1. LiNiAl (space group P21/m): ML-r²SCAN bulk modulus 77 GPa
2. glassy Al0.54W0.38Ga0.08Ox: ML-r2SCAN with HSE06's shift (remark: a learned potential made the glass; this method failed a lab check) estimated Tauc gap 4.34 eV
3. LaSmSiO5 (space group P21/c): ML-r²SCAN electronic permittivity by r2SCAN 3.64
4. YGa3Bi3Sb4As3 (space group P1): ML-HSE06 estimated band gap 0.27 eV
5. Sr2CaSO6 (space group P21/c), at 300 K: ML-r²SCAN isotopically pure lattice thermal conductivity 2.49 W/(m K)
6. glassy Ge–Te–S (39 at.% Ge, 21 at.% Te and 40 at.% S): ML-r2SCAN with HSE06's shift (remark: a learned potential made the glass; this method failed a lab check) estimated Tauc gap 0.97 eV
7. YPd3 contact on AlN(000-1): ML-r2SCAN with HSE06 band edges (remark: this method failed a lab check) electron barrier 2.64 eV
8. InGa3O6 (space group P-3m1): ML-r²SCAN formation energy -1.93 eV/atom
9. FeTiN2 (space group P3m1): ML-r²SCAN shear modulus 96 GPa
10. AgMnO3 (space group P-1): ML-r2SCAN+U estimated band gap 0.16 eV
11. Y3ScO6 (space group C2/m): ML-r²SCAN hole mass 2.44 m_e
12. TaPd2 contact on In2AsP(001): ML-r2SCAN with HSE06 band edges (remark: this method failed a lab check) electron barrier 0.02 eV
13. Cu(111)/Sr-terminated SrSnO3(010) (orthorhombic perovskite structure) stack: ML-r2SCAN+rVV10 (remark: this method failed a lab check) work of separation 0.84 J/m²
14. glassy Ge–Si–Sb–Se–S (17 at.% Ge, 21 at.% Si, 3 at.% Sb, 35 at.% Se and 24 at.% S): ML-r2SCAN+D3 (remark: a learned potential made the glass) formation energy -0.35 eV/atom
15. La3GaO6(010) surface (space group Cmc21), from the bulk band edges: ML-HSE06 ionization energy 6.55 eV
16. MnTeSeCl(001) surface (space group P21/c): ML-r2SCAN+rVV10 ionization energy 5.50 eV